Estimated by a model fitted to DFT

P4/mmm CuAu(101) on Pm-3m CoGa(110) by surrogate r2SCAN+rVV10 => work of separation 2.7 J/m²
Fm-3m Rh2P(111) on P6_3/mmc InSe(0001) by surrogate r2SCAN+rVV10 (remark: this method failed a lab check: work of separation) => work of separation 1.08 J/m²
P6_3/mmc Zr2InN(10-10) on P6_3/mmc Dy(10-10) by surrogate r2SCAN+rVV10 => work of separation 1.98 J/m²
I41/a BaWO4(001) on P21/m HfSe3(001) by surrogate r2SCAN+rVV10 => work of separation 0.28 J/m²
I-42m Cu2CdSiTe4(001) on Fm-3m NaCl(100) by surrogate r2SCAN+rVV10 => work of separation 0.23 J/m²
Fm-3m NdS(100) on Fm-3m PbF2(110) by surrogate r2SCAN+rVV10 (remark: this method failed a lab check: work of separation) => work of separation 1.16 J/m²
R-3m Sb(0001) on P63/mmc Co(0001) by surrogate r2SCAN+rVV10 => work of separation 1.6 J/m²
Ga(010) deposited on γ-LiAlO2-structured LiAlO2(100) by surrogate r2SCAN+rVV10 (remark: this method failed a lab check: a work of adhesion's change between two substrates) => work of separation 0.35 J/m²
Pnma Sb2Se3(100) on Cmc2_1 Sr2Nb2O7(010) by surrogate r2SCAN+rVV10 => work of separation 0.26 J/m²
Pm-3m VTc(111) on Fd-3m Bi2Ir2O7(111) by surrogate r2SCAN+rVV10 => work of separation 3.79 J/m²
P6_3/mmc Dy(10-11) on P4/mmm CoPt(101) by surrogate r2SCAN+rVV10 => work of separation 3.87 J/m²
P4/mmm MnIr(112) on R-3m B6O(01-12) by surrogate r2SCAN+rVV10 (remark: this method failed a lab check: work of separation) => work of separation 3.25 J/m²
Fm-3m La(100) on Fm-3m Ca(100) by surrogate r2SCAN+rVV10 => work of separation 1.14 J/m²
Fddd TiSi2(001) on P-4m2 AlInAs2(100) [zincblende (110)] by surrogate r2SCAN+rVV10 (remark: this method failed a lab check: work of separation) => work of separation 1.52 J/m²
P6_3/mmc Ho(0001) on R-3m Sr2NBr(10-14) by surrogate r2SCAN+rVV10 (remark: this method failed a lab check: work of separation) => work of separation 1.2 J/m²
P3_121 BiPO4(0001) on R-3m NaYS2(0001) by surrogate r2SCAN+rVV10 => work of separation 0.94 J/m²
Pnma Ca2SiO4(110) on C2/c BiVO4(11-1) by surrogate r2SCAN+rVV10 => work of separation 1.27 J/m²
Fd-3m HfW2(111) on Fm-3m Rh(111) by surrogate r2SCAN+rVV10 => work of separation 6.16 J/m²
F-43m GaN(110) on Fm-3m KCl(100) by surrogate r2SCAN+rVV10 => work of separation 0.38 J/m²
I4/mcm CuAl2(101) on I-42d CuBSe2(110) by surrogate r2SCAN+rVV10 (remark: this method failed a lab check: work of separation) => work of separation 1.13 J/m²
P4/mbm Ta3B2(111) on P4_2/mnm RuO2(101) by surrogate r2SCAN+rVV10 => work of separation 4.77 J/m²
P63/mcm Zr5Ge3(10-10) on Pm-3m ZrRu(110) by surrogate r2SCAN+rVV10 => work of separation 4.02 J/m²
Pm-3n V3Ge(100) on C2/m HgCdO2(100) by surrogate r2SCAN+rVV10 (remark: this method failed a lab check: work of separation) => work of separation 3.94 J/m²
P6/mmm LaCu2(0001) on R-3 BiI3(01-12) by surrogate r2SCAN+rVV10 (remark: this method failed a lab check: work of separation) => work of separation 2.02 J/m²
Fm-3m LiI(111) on P-31m InSiTe3(0001) by surrogate r2SCAN+rVV10 => work of separation 0.34 J/m²
P4/mbm Hf3Si2(110) on Cmcm HfGe2(010) by surrogate r2SCAN+rVV10 => work of separation 4.03 J/m²
P21/c MoO2(10-1) on Pm-3m ThRh3(111) by surrogate r2SCAN+rVV10 => work of separation 2.58 J/m²
P4_2/mnm SnO2(100) on I4/mmm Sr4As2O(001) by surrogate r2SCAN+rVV10 => work of separation 1.27 J/m²
R-3m Sb(01-15) on Cmc2_1 MoP2(021) by surrogate r2SCAN+rVV10 => work of separation 1.47 J/m²
P4_2/mnm MgF2(100) on P-3m1 Tm2O2S(01-11) by surrogate r2SCAN+rVV10 => work of separation 0.77 J/m²
Tl(0001) deposited on Si-terminated FeSi-structured CoSi(111) by surrogate r2SCAN+rVV10 (remark: this method has passed no lab check, and failed one on pairs that react) => work of separation 1.75 J/m²
R-3c CaCO3(0001) on Fm-3m K2Te(111) by surrogate r2SCAN+rVV10 => work of separation 0.34 J/m²